Li2C2O4·10H2O (space group C2/m) by ML-r2SCAN+rVV10 → electron effective mass 4.1 electron masses
CaCdP4O12 (space group P-1) by ML-r²SCAN → electron effective mass 0.58 electron masses
SrCaHf4W2O16 (space group P21) by ML-r²SCAN → electron effective mass 5.1 electron masses
Cs6H3ClF2 (space group C2/m) by ML-r2SCAN+rVV10 → electron effective mass 0.70 electron masses